Estimated by a model fitted to DFT

formula	space group	case	theory	remark	result
h-BN	P63/mmc	extra, interstitial Ni atom beside a vacancy on the N site	ML-HSE06	shallow levels aren't counted	energy of the +2/+1 transition above the valence band top 0.41 eV
bcc W	-	B substituting W and migrating via a W vacancy	ML-predicted r2SCAN	-	migration barrier 1.82 eV
β-Ga2O3	-	Fe interstitial and S substituting for O side by side	ML-estimated HSE06	-	charge-neutral pair binding energy 0.05 eV
cubic Sc2O3	Ia-3	W_Sc-V_O complex	ML-HSE06	shallow levels aren't counted	transition level above valence band (-1/-3) 5.23 eV
sphalerite-type CdTe	-	complex of a single B atom replacing Cd and F on the Te sublattice at nearest-neighbour separation	ML-HSE06	shallow levels aren't counted	transition level below conduction band (+2/0) 0.4 eV
zinc-blende AlAs	-	nitrogen substituting for arsenic next to a H_i interstitial	ML-estimated HSE06	shallow levels aren't counted	depth of the +1/-1 level below the CBM 0.94 eV
wurtzite AlN	P63mc	first-neighbour pair formed by Ga on the Al sublattice and a single Ag atom replacing Al	surrogate HSE06	-	defect-pair binding energy for Ag_Al(+1) + Ga_Al(0) → Ag_Al–Ga_Al(+1) 0.03 eV
3C-SiC	F-43m	Sn at a site normally held by C and S occupying one C site on neighbouring sites	ML-estimated HSE06	-	neutral binding energy -0.11 eV
c-Si	-	nearest-neighbor pair of an extra, interstitial copper atom and platinum on the silicon site	ML-estimated HSE06	-	complex binding energy for total charge -1 1.05 eV
3C-GaP	-	1NN complex of In on the Ga sublattice with Cd substituting for Ga	surrogate HSE06	-	binding energy at E_F = mid-gap -0.01 eV
rutile SnO2	P42/mnm	Hf on Sn's site next to In on Sn's site	ML-HSE06	shallow levels aren't counted	transition level above valence band (+1/0) 0.25 eV
germanium	-	Zn on the Ge sublattice adjacent to one Be atom in place of a host Ge atom	estimated HSE06	shallow levels aren't counted	depth of the -1/-2 level below the CBM 0.63 eV